Estimated by a model fitted to DFT

ML-predicted r²SCAN+rVV10 predicts that Pm-3m ErMg(100) on I4/mmm Ba2SnO4(001) (remark: this method failed a lab check: work of separation) has a work of separation of 1.62 J/m².
ML-predicted r²SCAN+rVV10 gives B6O(01-12) [R-3m] deposited on KF(100) [Fm-3m] a work of separation of 0.86 J/m².
ML-predicted r²SCAN+rVV10 predicts that MgSb2O6(100) [P42/mnm] deposited on BeAl2O4(010) [Pnma] has a work of separation of 1.38 J/m².
ML-predicted r²SCAN+rVV10 gives Fm-3m Au(111) on Cmcm SrSn(111) a work of separation of 1.89 J/m².
ML-predicted r²SCAN+rVV10 gives Hf(10-11) [P63/mmc] deposited on CoSn(10-10) [P6/mmm] a work of separation of 3.56 J/m².
ML-predicted r²SCAN+rVV10 predicts that a film of Tl(0001) on zinc blende-type SiC(110) (remark: this method failed its lab check) has a work of separation of 1.22 J/m².
ML-predicted r²SCAN+rVV10 predicts that C(110) [Fd-3m] deposited on CsO(011) [Immm] has a work of separation of 0.6 J/m².
ML-predicted r²SCAN+rVV10 predicts that Pnma GeSe(100) on Pnnm PtO2(100) has a work of separation of 1.79 J/m².
ML-predicted r²SCAN+rVV10 gives ZnIn2Te4(100) [I-4] deposited on DyNiSb(100) [F-43m] a work of separation of 1.3 J/m².
ML-predicted r²SCAN+rVV10 gives ZrGe(010) [Pnma] deposited on TiSe2(0001) [P-3m1] a work of separation of 1.23 J/m².
ML-predicted r²SCAN+rVV10 predicts that PaAs2(001) [P4/nmm] deposited on Ti3AlC(100) [Pm-3m] has a work of separation of 3.98 J/m².
ML-predicted r²SCAN+rVV10 predicts that FePt(100) [P4/mmm] deposited on Pt2Te3(0001) [R-3m] has a work of separation of 1.61 J/m².
ML-predicted r²SCAN+rVV10 predicts that MnPt(110) [P4/mmm] deposited on MoSi2(001) [I4/mmm] has a work of separation of 3.41 J/m².
ML-predicted r²SCAN+rVV10 predicts that Fm-3m VN(100) on Pmmn RuB2(110) has a work of separation of 1.98 J/m².
ML-predicted r²SCAN+rVV10 gives Co(100) [Fm-3m] deposited on W(110) [Pm-3n] a work of separation of 5.08 J/m².
ML-predicted r²SCAN+rVV10 gives Fm-3m Co2FeAl(110) on Pm-3m SrHg(110) a work of separation of 2.17 J/m².
ML-predicted r²SCAN+rVV10 gives In(101) [I4/mmm] deposited on Zr2InN(0001) [P63/mmc] a work of separation of 3.15 J/m².
ML-predicted r²SCAN+rVV10 gives Ac(111) [Fm-3m] deposited on BaCl2(001) [Pnma] (remark: this method failed a lab check: work of separation) a work of separation of 0.58 J/m².
ML-predicted r²SCAN+rVV10 gives a film of Pt(111) on OsO2(101) (remark: this method has passed no lab check, and failed one on pairs that react) a work of separation of 2.15 J/m².
ML-predicted r²SCAN+rVV10 gives Pt3Si(110) [C2/m] deposited on NiSi2(110) [Fm-3m] a work of separation of 3.12 J/m².
ML-predicted r²SCAN+rVV10 predicts that NbRh3(100) [Pm-3m] deposited on Pt(111) [Fm-3m] has a work of separation of 5.42 J/m².
ML-predicted r²SCAN+rVV10 gives W(100) [Pm-3n] deposited on MnAl(001) [P4/mmm] a work of separation of 5.09 J/m².
ML-predicted r²SCAN+rVV10 gives SrTiO3(110) [Pm-3m] deposited on PdSe2(001) [Pbca] a work of separation of 0.48 J/m².
ML-predicted r²SCAN+rVV10 predicts that LaRu2(100) [Fd-3m] deposited on SrBi2Ta2O9(100) [Cmc21] (remark: this method failed a lab check: work of separation) has a work of separation of 2.74 J/m².